Machine-learning estimates, not calculations

1. 3C-SiC, N_int [+2]: ML-r2SCAN energy barrier for diffusion (excluding formation) 2.49 eV
2. rock-salt MgO, Pd interstitial, q = +1: estimated r2SCAN migration barrier 0.48 eV
3. GeO2, O-site S with an adjacent O vacancy [+2], rutile: ML-estimated r2SCAN rate-limiting migration barrier 2.53 eV
4. YF3 (Pnma), diffusing Cd interstitials, q = +2, orthorhombic: ML-r2SCAN energy barrier for diffusion (excluding formation) 1.49 eV
5. fluorite CaF2, interstitially diffusing Pd with charge 0: ML-r2SCAN migration energy 0.87 eV
6. ZnO, diffusing Ga interstitials in the +1 charge state, wurtzite: ML-estimated HSE06 hopping barrier for long-range diffusion 0.86 eV
7. ZrO2 (P42/nmc), Ti_i [0], tetragonal: ML-estimated HSE06 diffusion barrier 1.89 eV
8. Y2O3, I_O–V_O complex with charge +3, bixbyite: estimated r2SCAN migration enthalpy 2.25 eV
9. ZrSiO4 (I41/amd), vacancy-assisted Te on O sites (with V_O) in charge state 0, zircon-type: ML-r2SCAN migration enthalpy 4.34 eV
10. MoS2 (P63/mmc), interstitially diffusing Pt with charge +2, bulk 2H: ML-HSE06 rate-limiting migration barrier 1.18 eV
11. WSe2, B interstitial, q = +1, bulk 2H: ML-r2SCAN migration barrier 1.11 eV
12. InP (F-43m), strontium migration by the vacancy mechanism, zinc-blende, on In's site, paired with a vacancy of In, charge -4: surrogate r2SCAN migration enthalpy 2.03 eV